Estimated by a model fitted to DFT

When Ca on Zr's site next to Hf on Zr's site in monoclinic ZrO2 is calculated with ML-HSE06 (remark: shallow levels aren't counted), the transition level above valence band (0/-2) is 1.26 eV.
We ran ML-HSE06 on sodium at a hafnium site beside magnesium replacing a hafnium atom in monoclinic HfO2 and found that its binding energy of the pair in charge state -3 is 0.52 eV.
When Ag on Al's site next to Lu on Al's site in θ-Al2O3 is calculated with ML-predicted HSE06, the reaction energy gain for Ag_Al(0) + Lu_Al(0) → Ag_Al–Lu_Al(0) is 0.29 eV.
When an extra K atom between lattice sites and interstitial F on neighbouring sites in β-Ga2O3 is calculated with surrogate HSE06, the binding energy (attraction positive) for F_i(0) + K_i(+1) → F_i–K_i(+1) is 0.38 eV.
We ran ML-estimated HSE06 on a nearest-neighbor pair of Ti in place of one Ga atom and B substituting for Ga in wurtzite GaN and found that its binding energy of the neutral pair is 0.15 eV.
When the Ti interstitial [+1] in ZnO (wurtzite) is calculated with ML-predicted HSE06, the diffusion barrier is 1.12 eV.
When S migration by the interstitial mechanism in Cu2O [Pn-3m] (cuprite, charge +2) is calculated with surrogate HSE06, the activation energy for migration is 1.06 eV.
We ran surrogate HSE06 on Sr on B's site next to interstitial F in bulk hexagonal BN and found that its binding energy associated with Sr_B(0) + F_i(-1) → Sr_B–F_i(-1) is 2.12 eV.
We ran ML-estimated HSE06 on the nearest-neighbour configuration of substitutional Al on the C site and substitutional Sc on the Si site in 4H-SiC (remark: shallow levels aren't counted) and found that its thermodynamic +1/0 level above the valence band is 0.87 eV.
When the first-neighbour pair formed by substitutional Ge on the Si site and As occupying one Si site in Si-I is calculated with ML-predicted HSE06, the equilibrium binding energy at the conduction band's bottom is -0.01 eV.
When N on Si's site next to interstitial F in zinc-blende SiGe [F-43m] (an ordered alloy) is calculated with ML-HSE06 (remark: shallow levels aren't counted), the location of ε(+1/0) above the valence band edge is 0 eV.
When substitutional Al on the Hf site as a nearest neighbour of a vacancy left by a missing O atom in hafnon, HfSiO4 is calculated with surrogate HSE06 (remark: shallow levels aren't counted), the E(+2/+1) − E_VBM is 0.2 eV.
When a complex of a C_W substitution and a selenium vacancy in 2H-WSe2 [P63/mmc] is calculated with surrogate HSE06, the energy released by the reaction C_W(-2) + v_Se(0) → C_W–v_Se(-2) is 0.69 eV.
When a single Ce vacancy adjacent to a single Sn atom replacing Ce in ceria (CeO2) [Fm-3m] is calculated with ML-estimated HSE06, the binding energy with pair and constituents neutral is 0.5 eV.
We ran estimated HSE06 on the Ag_Si-Si_O complex in quartz (SiO2) [P3221] and found that its fixed-charge binding energy (q = -1) is 6.93 eV.
We ran ML-predicted r2SCAN on In migration by the interstitial mechanism in LaAlO3 [R-3c] (rhombohedral, charge +1) and found that its kinetic barrier to long-range diffusion is 1.18 eV.
When Sc on Al's site next to interstitial Li in wurtzite AlN is calculated with surrogate HSE06 (remark: shallow levels aren't counted), the position of the +1/-1 level above the VBM is 5.18 eV.
We ran surrogate HSE06 on the first-neighbour pair formed by one Be atom in place of a host In atom and Zr at a site normally held by In in bixbyite In2O3 (remark: shallow levels aren't counted) and found that its thermodynamic +1/0 level above the valence band is 0.82 eV.
We ran ML-estimated HSE06 on In on Sn's site next to Ti on Sn's site in litharge-type SnO and found that its binding energy (positive if they attract) (In_Sn(-1) + Ti_Sn(0) → In_Sn–Ti_Sn(-1)) is -0.01 eV.
We ran surrogate HSE06 on Cl on interstitial sites [-1] in Ge (diamond-cubic) and found that its energy barrier for diffusion (excluding formation) is 1.23 eV.
We ran ML-HSE06 on a complex of an extra C atom between lattice sites and a single C atom replacing Si at nearest-neighbour separation in β-Si3N4 [P63/m] and found that its association energy for C_Si(0) + C_i(-1) → C_Si–C_i(-1) is 2.98 eV.
When a nearest-neighbor pair of Sc in place of one Ge atom and a C_O substitution in rutile GeO2 [P42/mnm] is calculated with ML-predicted HSE06 (remark: shallow levels aren't counted), the ε(-1/-2) measured down from the conduction band edge is 0.79 eV.
When Mo at a site normally held by W and the Mo_W substitutional defect side by side in bulk 2H-WS2 is calculated with estimated HSE06, the binding energy (positive if they attract) (Fermi level at mid-gap) is -0.17 eV.
When a complex of cadmium in place of one hafnium atom and silicon replacing a hafnium atom in HfZrO4 [Pc] (an ordered alloy) is calculated with ML-estimated HSE06 (remark: shallow levels aren't counted), the (+2/+1) level measured from the valence band maximum is 0.33 eV.